Approximate values: calculated results with some random noise added.

Note on migration of the Zn_Ga–v_Ga pair in zinc-blende gallium monoarsenide (4- charge state) (remark: The guest and the vacancy have formal charges of one sign, so they may repel, and be kept together only by the definition): maximum saddle-point energy of jumps in which the solute moves with approximate r²SCAN is about 1.3 eV.
Approximate HSE06 puts the maximum saddle-point energy of jumps in which the solute moves for migration of the Ca_In–v_In pair in zinc-blende indium monophosphide (4- charge state) (remark: The guest and the vacancy have formal charges of one sign, so they may repel, and be kept together only by the definition) at about 0.3 eV.
The approximate r²SCAN data give the maximum saddle-point energy of jumps in which the solute moves for migration of the Mg_Nb–v_Nb pair in bcc columbium as about 0.44 eV.
Q: What is the approximate HSE06 maximum saddle-point energy of jumps in which the solute moves for migration of the Be_Ca–v_Ca pair in fluorite-type calcium difluoride (2- charge state)? A: 1.1 eV.
We report the approximate r²SCAN maximum saddle-point energy of jumps in which the solute moves for migration of the In_Mg–v_Mg pair in rock-salt magnesium monoxide (1- charge state) as about 2.10 eV.
The approximate r²SCAN maximum saddle-point energy of jumps in which the solute moves for migration of the Sc_Zn–v_Zn pair in wurtzite zinc monoxide (1- charge state) is about 0.54 eV.
The approximate r²SCAN functional places the maximum saddle-point energy of jumps in which the solute moves for B migration by the vacancy mechanism in Si (Fd-3m, diamond-cubic, on Si's site, paired with a vacancy of Si, charge 0, unpaired electrons: 1) at about 2.66 eV.
Question: For migration of the Y_Ga–v_Ga pair in wurtzite gallium mononitride (3- charge state), what is the maximum saddle-point energy of jumps in which the solute moves in approximate r²SCAN? Answer: 0.11 eV.
Based on approximate HSE06, the maximum saddle-point energy of jumps in which the solute moves for migration of the N_O–v_O pair in bixbyite yttrium sesquioxide (1- charge state) (remark: At the highest saddle the closed shell isn't the lowest electronic state) is estimated at 2.6 eV.
For a system consisting of migration of the Sn_Al–v_Al pair in fcc aluminium, the approximate r²SCAN maximum saddle-point energy of jumps in which the solute moves is about 0.1 eV.
